Approximate values from a learned model for known or invented materials (not first-principles results):

Crystal  Space group  Method  Result
orthorhombic YPtGe2  Cmcm  ML-r²SCAN  stiffness coefficient c13 97 GPa
tetragonal MoNbPtO6  P42nm  ML-r²SCAN+U  magnon band width 24 meV
rhombohedral NaTlCl4  R3  ML-r²SCAN  phonon free energy at 100 K 17 meV atom⁻¹
rhombohedral Sr3Rh7Ag2  R-3m  ML-r²SCAN  average interband ε₂ between 800 and 2500 nm 51